Q: What does ML-r2SCAN with HSE06's shift give for amorphous Sr44Si43B7Ba6 oxide (remark: a learned potential made the glass; this method failed a lab check)?
A: The estimated Tauc optical gap is 5.86 eV.

Q: What does ML-r²SCAN give for the (01-11) face of PbBPO5 (No. 152)?
A: The ionization potential is 7.02 eV.

Q: What does ML-r²SCAN give for Ba3Sr2Fe10Sn5P5 (No. 187)?
A: The ΔE_f is -0.45 eV per atom.

Q: What does ML-r²SCAN give for BaAu3Sb (No. 63)?
A: The ΔE_f is -0.58 eV per atom.

Q: What does ML-r2SCAN+rVV10 give for 1L-PdSe2 on a TiS2 electrode?
A: The unrelaxed W_sep is 0.28 J m⁻².

Q: What does ML-HSE give for the (11-22) surface of YTa3S6 (P6322) (from the bulk band edges)?
A: The ionization potential is 4.51 eV.

Task: estimate the ML-r2SCAN, without spin-orbit coupling result for Sc2Pt2O7 (Fd-3m).
Answer: average electron effective mass 1.24 m_e

Task: estimate the ML model of a learned potential result for amorphous Si48La41Y11 oxynitride with 27% N.
Answer: density 4.75 g/cm^3

Q: What does ML-r2SCAN+rVV10 give for TiSnSe4 (No. 10)?
A: The Drude plasma frequency is 1.34 eV.

Q: What does ML-r2SCAN+rVV10 give for ZnGaSbSe (R3m)?
A: The lattice contribution to the thermal conductivity at room temperature (directional average, single isotope per element, r2SCAN + BTE) is 12.2 W m⁻¹ K⁻¹.

Task: estimate the ML-r²SCAN result for the (100) face of Ti2W2O3 (No. 12).
Answer: vacuum work function 4.29 eV

Task: estimate the ML model of an optimally tuned hybrid with spin-orbit coupling result for HgCdS2 (No. 11).
Answer: estimated energy gap 1.77 eV

Q: What does ML-r2SCAN+U+rVV10 give for NiV2WO9 (No. 12)?
A: The estimated energy gap is 2.45 eV.

Q: What does ML-r²SCAN give for HfAu6Al (C2/m)?
A: The estimated energy gap is 0.00 eV.

Q: What does ML-r2SCAN+rVV10 give for Au(001) on Ta2O5(110) (B-type pentoxide structure) (remark: this method failed a lab check)?
A: The work of separation W_sep is 0.78 J m⁻².

Task: estimate the ML-r²SCAN result for the (110) face of La5Rh4Ge10 (No. 127).
Answer: vacuum work function 3.16 eV